Estimates from a network trained on simulations for materials that may not exist.

- Rh2GeAs (space group Pmc2_1): ML-r²SCAN shear modulus 82 GPa
- Fe2Ge3 (space group P4/mmm), neutral Fe vacancy, Fe-rich: ML-r²SCAN formation energy 0.60 eV
- CdSe(000-1) covered by NbCr2: ML-r²SCAN interface energy 0.48 J/m²
- InxAl1−xAs (x = 0.875)/Cd0.125Mg0.875S0.4375Se0.5625 heterojunction, coherently strained to (001)-oriented Zn0.375Cd0.625Se: ML-HSE06+SOC (remark: this method failed a lab check) electron barrier from the first layer into the second 0.91 eV
- Sr3GeS5 (space group Pnma): ML-HSE06 electronic permittivity 4.65
- SrxMg1−xO (x = 0.7)/InGaSb2 insulator-semiconductor interface: ML-r2SCAN with hybrid band edges (remark: a learned potential made the glass; this method failed a lab check) electron barrier 2.27 eV
- melt-quenched amorphous AsSbTeSe (atomic ratio As:Sb:Te:Se = 21:20:41:18): an ML model of a learned potential density 5.45 g/cm³
- largely disordered Lu3Au on amorphous HfO2 with 2 O/nm² between them: ML-r²SCAN (remark: a learned potential made the glass) unrelaxed work of separation 4.46 J/m²
- (210)-oriented TiMoGe surface (space group Pnma): ML-r²SCAN work function 4.51 eV
- Zr2RhPtCuSn2 (space group R3m): ML-HSE06 predicted band gap 0.51 eV
- VOsPd6Pt3Au3 (space group P-6): ML-r²SCAN bulk modulus 203 GPa
- amorphous Fe39Mg37Zr24 oxide: ML-r2SCAN+rVV10 (remark: a learned potential made the glass) formation energy -2.86 eV/atom